Machine-learning estimates (not calculations)

Compound	Symmetry	System	Method	Migration barrier [eV]
tetragonal Sn3GeO8	No. 113	tin vacancy migration, ion charge: 2, path: the easiest	ML-r²SCAN+U on a learned potential's paths	2.4
orthorhombic LuLaS3	No. 63	lutetium vacancy migration, ion charge: 2, path: the easiest	ML-HSE06 on a learned potential's paths	1.6